# Output of a DFT surrogate for materials that may not exist (not first-principles results)

ML-r2SCAN+rVV10 with HSE06 band edges gives monolayer MoSe2 on NiSi2(110) (remark: this method failed a lab check) a Schottky barrier height for electrons of 0.99 eV.

ML-r2SCAN+rVV10 with HSE06 band edges predicts that 1L-Bi2Te3/Re (0001) (remark: this method failed a lab check) has a Schottky barrier height for electrons of -0.81 eV.

ML-r2SCAN+rVV10 with HSE06 band edges predicts that 1L-GeS/Au (111) (remark: this method failed a lab check) has a Schottky barrier height for electrons of 1.27 eV.

ML-r2SCAN+rVV10 with HSE06 band edges predicts that 1L-WSi2N4/Zn (0001) (remark: this method failed a lab check) has a Schottky barrier height for electrons of 0.96 eV.

ML-r2SCAN+rVV10 with HSE06 band edges predicts that 1L-BiOBr/HfTe2 (remark: this method failed a lab check) has a Schottky barrier height for electrons of 0.00 eV.

ML-r2SCAN+rVV10 with HSE06 band edges predicts that 1L-MoSi2N4/Sn (100) (remark: this method failed a lab check) has a Schottky barrier height for electrons of 0.44 eV.

ML-r2SCAN+rVV10 with HSE06 band edges gives monolayer Bi2Te3 on Ta(100) (remark: this method failed a lab check) a Schottky barrier height for electrons of -0.54 eV.

ML-r2SCAN+rVV10 with HSE06 band edges gives 1L-HfSe2/Ta2Se (remark: this method failed a lab check) a Schottky barrier height for electrons of 0.18 eV.

ML-r2SCAN+rVV10 with HSE06 band edges predicts that monolayer GeS on ZrN(100) (remark: this method failed a lab check) has a Schottky barrier height for electrons of 0.38 eV.

ML-r2SCAN+rVV10 with HSE06 band edges predicts that 1L-h-BN/Co (0001) (remark: this method failed a lab check) has a Schottky barrier height for electrons of 2.12 eV.

ML-r2SCAN+rVV10 with HSE06 band edges gives 1L-MoTe2/Ag (100) (remark: this method failed a lab check) a Schottky barrier height for electrons of 0.47 eV.

ML-r2SCAN+rVV10 with HSE06 band edges gives 1L-α-In2Se3 (tetrahedral In down)/TaSe2 (remark: this method failed a lab check) a Schottky barrier height for electrons of 1.29 eV.